Estimates, from a fitted model

For each compound: ML-estimated volume per atom V₀ [Å³/atom]; ML-estimated bulk modulus [GPa]; ML-estimated shear modulus [GPa]; ML-estimated highest phonon frequency [cm⁻¹]; ML-estimated ΔH_f [eV per atom]
C14H16InO2Sb2Se4 13.85, 11, 5.2, 3136, -0.03
Rb2AgRhF6 16.29, 56, 19.1, 549, -2.24
Nd3NbS2O4F2 15.89, 110, 55, 685, -3.35
BaBNF2 14.98, 51, 23.1, 1478, -2.88
LiIn6Au4 21.0, 76, 20.4, 201, -0.30
CdS3Cl 23.6, 26, 12.2, 455, -0.52
CsSi2BH2O7 12.77, 39, 27.5, 2270, -2.51
Co3As2H14O15F3 8.89, 45, 24.2, 3198, -1.26